# Values estimated by a neural network (not first-principles results)

With ML-r²SCAN+rVV10, we obtain for amorphous Sn0.51In0.38Si0.11O1.81 (remark: a learned potential made the glass) an E of 113 GPa.